Formula; Symmetry; Functional; Predicted bandgap [eV]
monoclinic AgMgInSe3; Cm; ML-GW (G₀W₀@r²SCAN); 1.42